Approximate values from a learned model for real and hypothetical materials (not calculations):

CeYSc<sub>2</sub>O<sub>6</sub>(121) slab (space group #62), from the bulk band edges / ML-r2SCAN+U / electron affinity: 1.9 eV
Sc<sub>3</sub>Ta<sub>3</sub>TiFeRh<sub>3</sub>O<sub>22</sub> (space group #156) / ML-r2SCAN+U / magnetisation: 0.10 T
Y2Zn4Al3Ge (space group P-4m2) / ML-DFT-r2SCAN / elastic constant (C33): 136 GPa
MoTcBr<sub>7</sub> (space group #13) / ML-r2SCAN+rVV10 / vibrational free energy (200 K): -10 meV/atom
BaSeS<sub>3</sub> (space group #62) / ML-r2SCAN+rVV10 / estimated least direct gap slope with log volume: 1.4 eV
KBaInWO<sub>6</sub> (space group #2) / ML-DFT-HSE06 / birefringence: 0.01
Cs<sub>2</sub>HI (space group #8) / ML-r2SCAN+rVV10 shifted to the HSE06 gap / direct absorption at 589 nm: 0 per μm
Sc<sub>5</sub>CoPd<sub>2</sub> (space group #55) / ML-DFT-r2SCAN / hydrostatic bulk modulus: 87 GPa
LuTiSnC (space group #186) / ML-DFT-r2SCAN / reflectance (450 nm): 47 %
Mg8Pt2Ag (space group C2/m) / ML-DFT-r2SCAN / interband ε2 (1 eV): 37
Hf<sub>3</sub>Zn<sub>9</sub>Sn<sub>2</sub>MoPt<sub>12</sub> (space group #148) / ML-DFT-r2SCAN / elastic constant (C11): 260 GPa
Ta<sub>7</sub>Mn<sub>4</sub>GaSn<sub>2</sub> (space group #69) / ML-DFT-r2SCAN / highest plasma frequency: 2.4 eV